compound	functional	remark	φBn [eV]
LaCu2/6H-SiC(0001) interface	ML-r2SCAN with HSE06 band edges	this method failed a lab check	1.00
RhTe/3C-SiC(110) interface	ML-r2SCAN with HSE06 band edges	this method failed a lab check	0.59
LaIr2/AlP(110) interface	ML-r2SCAN with HSE06 band edges	this method failed a lab check	0.67
CaSi/c-BN(001) interface	ML-r2SCAN with HSE06 band edges	this method failed a lab check	2.84
YGa6/3C-SiC(100) interface	ML-r2SCAN with HSE06 band edges	this method failed a lab check	0.41
LaB6 on AlN(10-10)	ML-r2SCAN with HSE06 band edges	this method failed a lab check	2.41
IrSn2/Si(100) interface, with interfacial Ca	ML-r2SCAN with HSE06 band edges	this method failed a lab check	0.51
TiB on ZnO(0001)	ML-r2SCAN with HSE06 band edges	this method failed a lab check	-0.65
Mg2Y/Si(110) interface, with interfacial Sb	ML-r2SCAN with HSE06 band edges	this method failed a lab check	0.30
IrO2/Si(110) interface, with interfacial Ca	ML-r2SCAN with HSE06 band edges	this method failed a lab check	0.51
HfCo/AlAs(110) interface	ML-r2SCAN with HSE06 band edges	this method failed a lab check	0.67
V3Pd/Si(100) interface, with interfacial In	ML-r2SCAN with HSE06 band edges	this method failed a lab check	0.49
Zr3Au/β-Ga2O3(-201) interface	ML-r2SCAN with HSE06 band edges	this method failed a lab check	-0.29
PdTe2/GaN(000-1) interface	ML-r2SCAN with HSE06 band edges	this method failed a lab check	2.01
PtTe2/ZnO(10-10) interface	ML-r2SCAN with HSE06 band edges	this method failed a lab check	0.50
Ga/diamond(110) interface	ML-r2SCAN with HSE06 band edges	this method failed a lab check	4.32
Nb3Au2 on AlN(0001)	ML-r2SCAN with HSE06 band edges	this method failed a lab check	2.51
PdCu/AlGaAs2(001) interface	ML-r2SCAN with HSE06 band edges	this method failed a lab check	0.95
Pt5Ga3/6H-SiC(000-1) interface	ML-r2SCAN with HSE06 band edges	this method failed a lab check	0.89
LuB2/Si(110) interface	ML-r2SCAN with HSE06 band edges	this method failed a lab check	0.49
TaSi2 on ZnO(10-10)	ML-r2SCAN with HSE06 band edges	this method failed a lab check	-0.16
RhSn2/GaSb(110) interface	ML-r2SCAN with HSE06 band edges	this method failed a lab check	0.41
LaRh3/c-BN(001) interface	ML-r2SCAN with HSE06 band edges	this method failed a lab check	3.96
Au on GaN(000-1)	ML-r2SCAN with HSE06 band edges	this method failed a lab check	2.06